1. GeSn (Sn content 12.5%)/SiGe (Ge content 6.25%) heterojunction, pseudomorphic on InP(001): ML-HSE06 + spin-orbit coupling (remark: this method failed a lab check) conduction band step from Ge<sub>0.875</sub>Sn<sub>0.125</sub> to Si<sub>0.9375</sub>Ge<sub>0.0625</sub> -0.32 eV
2. GaAsP (P content 6.25%)/Hg<sub>0.125</sub>Zn<sub>0.875</sub>S<sub>0.125</sub>Se<sub>0.875</sub> heterojunction, pseudomorphic on AlAs<sub>0.9375</sub>Sb<sub>0.0625</sub>(110): ML-HSE06 + spin-orbit coupling (remark: this method failed a lab check) conduction band step from GaAs<sub>0.9375</sub>P<sub>0.0625</sub> to Hg<sub>0.125</sub>Zn<sub>0.875</sub>S<sub>0.125</sub>Se<sub>0.875</sub> -0.11 eV
3. ZnO/InAlN (In content 18.75%) heterojunction, pseudomorphic on AlN(0001): ML-HSE06 + spin-orbit coupling (remark: this method failed a lab check) conduction band step from ZnO to In<sub>0.1875</sub>Al<sub>0.8125</sub>N 0.67 eV
4. In0.8125Al0.1875As0.1875P0.8125/In0.375Al0.625As on InP(001): ML-HSE06 + spin-orbit coupling (remark: this method failed a lab check) conduction band step from In<sub>0.8125</sub>Al<sub>0.1875</sub>As<sub>0.1875</sub>P<sub>0.8125</sub> to In<sub>0.375</sub>Al<sub>0.625</sub>As 0.24 eV